Estimates from a network trained on simulations (not simulated directly)

ML-r2SCAN+U run on SrCdMn(VO4)2 (P-1, no. 2) finished: mean electron mass = 6.4 m_e
ML-r2SCAN+rVV10 run on WSe2 (0001)/CuAlSe2 (110) junction (remark: this method failed a lab check) finished: work of separation = 0.24 J/m²
ML-r2SCAN with HSE06 band edges run on NiB/H-terminated diamond (111) Schottky contact (remark: this method failed a lab check) finished: electron barrier = 4.72 eV
ML-r2SCAN run on NiAs4Rh3 (P-6m2, no. 187) finished: energy of formation = -0.40 eV/atom